According to ML-r²SCAN on a learned potential's paths, Mg vacancy (V_Mg) diffusion in Mg3Ta2Mn3O10 [P1] (ion charge: 2, path: the easiest) has a diffusion energy barrier of 1.26 eV.

According to ML-r²SCAN+rVV10 on a learned potential's paths, migration of the As interstitial in In2SbAs [P-4m2] (path: the easiest) has a diffusion energy barrier of 0.65 eV.

At the ML-HSE06 on a learned potential's paths level, migration of the Zn interstitial in ZnSnP2 (zinc tin phosphide) [I-42d] (ion charge: 2, path: the easiest) shows a diffusion energy barrier of 0.58 eV.

At the ML-r²SCAN on a learned potential's paths level, migration of the O interstitial in Ba2SiO4 (barium orthosilicate) [P-1] (path: the easiest) shows a diffusion energy barrier of 0.65 eV.

According to ML-r²SCAN on a learned potential's paths, Pd migration by the vacancy mechanism in Pd [Fm-3m] (path: the easiest) has a diffusion energy barrier of 0.98 eV.

At the ML-r²SCAN on a learned potential's paths level, migration of the Ni interstitial in Ni8GeSi7 [P-1] (path: the easiest) shows a diffusion energy barrier of 1.10 eV.

According to ML-HSE06 on a learned potential's paths, migration of the Cu interstitial in Cu2CdSiTe2S2 [C2] (ion charge: 1, path: the easiest) has a diffusion energy barrier of 0.20 eV.

According to ML-HSE06 on a learned potential's paths, O vacancy (V_O) diffusion in Ba2NiSeO6 [Fm-3m] (ion charge: -2, path: the easiest) has a diffusion energy barrier of 1.01 eV.

At the ML-HSE06 on a learned potential's paths level, Zn vacancy (V_Zn) diffusion in ZnAl2O4 (zinc aluminate) [Imma] (ion charge: 2, path: the easiest) shows a diffusion energy barrier of 0.33 eV.

According to ML-r²SCAN on a learned potential's paths, migration of the Ag interstitial in CaAu2Ag4 [Immm] (path: the easiest) has a diffusion energy barrier of 0.14 eV.

According to ML-r²SCAN+U on a learned potential's paths, O vacancy (V_O) diffusion in NiCrO2 [R-3m] (path: the easiest) has a diffusion energy barrier of 2.67 eV.

According to ML-r²SCAN on a learned potential's paths, Pd migration by the interstitial mechanism in Ni7Pd [Fm-3m] (path: the easiest) has a diffusion energy barrier of 0.36 eV.

According to ML-r²SCAN on a learned potential's paths, Mo vacancy (V_Mo) diffusion in Mo2Ge [I4/mcm] (path: the easiest) has a diffusion energy barrier of 1.90 eV.

At the ML-r²SCAN on a learned potential's paths level, migration of the Ir interstitial in Zn4Ga7Ni4GeIr16 [P4/mmm] (path: the easiest) shows a diffusion energy barrier of 0.58 eV.

At the ML-HSE06 on a learned potential's paths level, Zn vacancy (V_Zn) diffusion in ZnSe (zinc selenide) [F-43m] (ion charge: 2, path: the easiest) shows a diffusion energy barrier of 1.22 eV.

At the ML-HSE06 on a learned potential's paths level, F vacancy (V_F) diffusion in ScOF (scandium oxyfluoride) [P-6m2] (ion charge: -1, path: the easiest) shows a diffusion energy barrier of 0.70 eV.

At the ML-r²SCAN on a learned potential's paths level, Sn vacancy (v_Sn) diffusion in V6FeSn [Pm-3] (path: the easiest) shows a diffusion energy barrier of 1.54 eV.

According to ML-r²SCAN on a learned potential's paths, Sr vacancy (V_Sr) diffusion in Sr5Nb4O15 [P-3c1] (ion charge: 2, path: the easiest) has a diffusion energy barrier of 0.69 eV.

At the ML-HSE06 on a learned potential's paths level, Sn vacancy (V_Sn) diffusion in Ba2Sn3S8 [C2/m] (ion charge: 2, path: the easiest) shows a diffusion energy barrier of 0.95 eV.

According to ML-r²SCAN on a learned potential's paths, La vacancy (V_La) diffusion in La6AuIn2 [P4_2/mnm] (path: the easiest) has a diffusion energy barrier of 0.48 eV.

According to ML-HSE06 on a learned potential's paths, Cu vacancy (V_Cu) diffusion in SrCuSbOSe2 [P2_1/m] (ion charge: 1, path: the easiest) has a diffusion energy barrier of 0.30 eV.

According to ML-r²SCAN+rVV10 on a learned potential's paths, Li migration by the vacancy mechanism in LiBiS2 [Pnma] (charge: 1, path: the easiest) has a diffusion energy barrier of 0.55 eV.

According to ML-r²SCAN on a learned potential's paths, Al migration by the vacancy mechanism in Al [Fd-3m] (path: the easiest) has a diffusion energy barrier of 0.49 eV.

At the ML-r²SCAN+U on a learned potential's paths level, O vacancy (V_O) diffusion in CuZn2MnInO5 [R3m] (ion charge: -2, path: the easiest) shows a diffusion energy barrier of 1.16 eV.